Machine-learning estimates (not first-principles results):

TiAg3KS4 in P-43m was studied in ML-r2SCAN+rVV10, where its effective mass of electrons equals 1.50 mₑ. The (Cr_Cu + Cu_Cr) defect complex in CuCrTi4Ge5 in I222 (charge: 0) was studied in ML-DFT-r2SCAN, where its antisite pair formation energy (nearby sites) equals 0.52 eV. Os2CuO6 in P4_2/mnm was studied in ML-r2SCAN+U, where its bulk modulus equals 221 GPa. Within ML-r2SCAN with hybrid band edges, the Ho2Zr2O7–Si3Ge interface (remark: a learned potential made the glass; this method failed a lab check; 4f levels left out) is found to have a barrier height for electrons going from Si3Ge to Ho2Zr2O7 of 1.75 eV. Within ML-r2SCAN+U, CuNi2As2O8 in P2_1/c (at 300 K) is found to have an isotopically pure lattice thermal conductivity of 8.4 W/m-K. Within ML-DFT-r2SCAN, an AcAl6Zn2Ge3Mo6(112) slab in P-1 is found to have an E_vac − E_F of 4.08 eV. a Cr4VAs3Te(001) slab in C2/m was studied in ML-DFT-r2SCAN, where its DFT-r2SCAN CO adsorption energy equals -1.53 eV. Within ML-DFT-HSE06, a MoH2F2(100) slab in Fdd2 (from the bulk band edges) is found to have an ionisation energy of 6.22 eV. RhCr2Ti6Na6O18 in P2_1/c was studied in ML-DFT-r2SCAN, where its effective mass of electrons equals 4.5 mₑ. Rh9Ga2Al15S39 in F-43m was studied in ML-DFT-r2SCAN (remark: without LO-TO splitting), where its highest phonon wavenumber at q = 0 (without LO–TO splitting) equals 456 cm⁻¹. Within ML-r2SCAN with HSE06 band edges, Ga on Li's site in LiMgZn2GaO5 in P21 (remark: further charges may be stable) is found to have a (1+/0) level relative to the valence band maximum of 3.55 eV. Within ML-r2SCAN+rVV10, monolayer phosphorene on Al(111) is found to have an unrelaxed interfacial cleavage energy of 0.70 J/m². the In0.5625Ga0.4375As/Al0.4375Ga0.5625As0.75Sb0.25 interface, coherently strained to (001)-oriented InP was studied in ML-HSE06 + spin-orbit coupling (remark: this method failed a lab check), where its barrier height for holes going from In0.5625Ga0.4375As to Al0.4375Ga0.5625As0.75Sb0.25 equals -0.08 eV. Within ML-DFT-r2SCAN, PdCuCsF5 in Pnma is found to have a hole eff. mass of 2.41 mₑ. amorphous Al51Zr39Hf10 oxynitride with 50% N was studied in ML-DFT-r2SCAN (remark: a learned potential made the glass), where its static dielectric constant equals 18.7. the β-In0.25Ga1.75O3/β-Al0.75In0.5Ga0.75O3 interface, coherently strained to (001)-oriented β-Al0.25Ga1.75O3 was studied in an ML model of a dielectric-dependent hybrid + spin-orbit coupling (remark: this method failed a lab check), where its barrier height for holes going from β-In0.25Ga1.75O3 to β-Al0.75In0.5Ga0.75O3 equals -0.11 eV. C16H18N4Na2O12Mn2 in P-1 was studied in ML-r2SCAN+rVV10, where its effective mass of electrons equals 6.7 mₑ. Within ML-DFT-r2SCAN, Co18In7Ti3Ta3Mg2 in C2/m is found to have a predicted energy gap of 0.00 eV. Ni(001) on CaTiO3(100) (orthorhombic perovskite structure) was studied in ML-r2SCAN+rVV10 with HSE06 band edges, where its electron barrier height equals 0.25 eV. An As substitutional on S in ordered CuGaSe1.5S0.5 in C2 was studied in ML-r2SCAN with HSE06 band edges (remark: further charges may be stable), where its (0/1-) level relative to the valence band maximum equals 0.46 eV. Within an ML model of a dielectric-dependent hybrid + spin-orbit coupling, PbSnO3/Ba0.5Sr0.5Hf0.75Ti0.25O3 on SrSnO3(001) (remark: this method failed a lab check) is found to have a barrier height for holes going from PbSnO3 to Ba0.5Sr0.5Hf0.75Ti0.25O3 of 0.82 eV. Within ML-DFT-r2SCAN, a neutral Se vacancy defect in ErLiSe2 in R-3m (Se-rich) is found to have a ΔE_f of 4.80 eV. Within ML-DFT-r2SCAN, the (30-31) surface of HfSb3 in P63/mmc is found to have an E_vac − E_F of 4.47 eV. Within ML-r2SCAN+rVV10 with HSE06 band edges, a Ge substitutional on As in Lu4Ca2As2S11 in C2/m (remark: further charges may be stable) is found to have a (1+/0) level relative to the valence band maximum of 0.75 eV. Within an ML model of the study of a defect (r2SCAN, against HSE06's band edges), interstitial Sr in Sr2OTe in I-42d (remark: further charges may be stable) is found to have an E_form (mid-gap Fermi level, growth conditions favoring the defect) of 1.43 eV. Within ML-r2SCAN+rVV10 with HSE06 band edges, the Pd (110)/single-layer HfSe2 contact (remark: this method failed a lab check) is found to have an electron barrier height of 0.40 eV. Ge0.34S0.32Se0.21Sb0.13 glass was studied in an ML model of a learned potential, where its density (d) equals 4.10 g/cm^3. Si0.49K0.26Na0.15Ge0.1O1.39 glass was studied in ML-r2SCAN+rVV10 (remark: a learned potential made the glass), where its mass per unit volume equals 2.50 g/cm^3. Within ML-r2SCAN+rVV10, a Rh3Pd2Lu(11-21) slab in P6/mmm is found to have an E_vac − E_F of 4.67 eV. Within ML-DFT-r2SCAN, the (210) surface of Zr2VPd4As4 in Pm is found to have an E_vac − E_F of 4.48 eV. Within ML-r2SCAN+rVV10 with HSE06 band edges, interstitial H in Ga2Te5 in I4/m (remark: further charges may be stable) is found to have a (1+/0) level relative to the valence band maximum of 1.06 eV. Within ML-DFT-r2SCAN, FeHf in Pmma (remark: without LO-TO splitting) is found to have a highest phonon wavenumber at q = 0 (without LO–TO splitting) of 216 cm⁻¹.